ML estimates (not calculations).

## C6H8O4 (space group P-1, no. 2)
ML-DFT-HSE06 results
predicted band gap: 5.28 eV

## RbLuSnS3 (space group P2_1/m, no. 11)
ML-DFT-HSE06 results
predicted band gap: 1.88 eV

## PrIrI (space group P-3m1, no. 164)
ML-DFT-HSE06 results
remark: 4f levels left out
predicted band gap: 0.00 eV

## RbLaF4 (space group Pnma, no. 62)
ML-DFT-HSE06 results
predicted band gap: 9.22 eV

## MgCuPd3O5 (space group P42/m)
ML-DFT-HSE06 results
predicted band gap: 1.82 eV

## CoCrTe4 (space group C2/m)
ML-DFT-HSE06 results
predicted band gap: 0.00 eV

## Ca3Ag3Sb2As (space group P-62m, no. 189)
ML-DFT-HSE06 results
predicted band gap: 0.05 eV

## tungsten dioxydifluoride (space group R32, no. 155)
ML-G0W0 with spin-orbit coupling results
predicted band gap: 5.56 eV

## Ag2Ga2Se3S (space group C2)
ML-DD-r2SCANH with spin-orbit coupling results
predicted band gap: 1.89 eV

## CdGa4Se5 (space group Cmcm, no. 63)
ML-HSE06+D3 results
predicted band gap: 1.71 eV

## AgAsSe4O14 (space group P2_1/c, no. 14)
ML-DFT-HSE06 results
predicted band gap: 2.38 eV

## AgMo26P26I (space group R3m, no. 160)
ML-HSEsol results
predicted band gap: 0.00 eV

## Sr2SnAsP (space group P21/m)
ML-DFT-HSE06 results
predicted band gap: 0.59 eV

## C21H15ClO (space group Cc, no. 9)
ML-DFT-HSE06 results
predicted band gap: 3.27 eV

## Ba2HgTeO6 (space group Fm-3m, no. 225)
ML-DFT-HSE06 results
predicted band gap: 1.14 eV

## Sr3Ca3B2Sb2N4 (space group C2/c, no. 15)
ML-DFT-HSE06 results
predicted band gap: 1.76 eV

## Ca2Hf3Zr4O15 (space group P-1)
an ML model of an optimally tuned hybrid with spin-orbit coupling results
predicted band gap: 1.86 eV

## Mo5S6O4F10 (space group Fmm2)
ML-DFT-HSE06 results
predicted band gap: 2.52 eV

## MgHgSeS (space group R3m)
an ML model of an optimally tuned hybrid with spin-orbit coupling results
predicted band gap: 1.44 eV

## MnFePbF8 (space group P2/m, no. 10)
ML-DFT-HSE06 results
predicted band gap: 2.91 eV

## Pr3Au3Bi4 (space group I-43d, no. 220)
ML-DFT-HSE06 results
remark: 4f levels left out
predicted band gap: 0.70 eV

## Br6N4S2Cl2 (space group P42/m)
ML-DFT-HSE06 results
predicted band gap: 2.68 eV

## Na2Cd3(P2O7)2 (space group P-31m, no. 162)
ML-DFT-HSE06 results
predicted band gap: 5.20 eV

## MgSe2S4 (space group C2, no. 5)
ML-DFT-HSE06 results
predicted band gap: 1.91 eV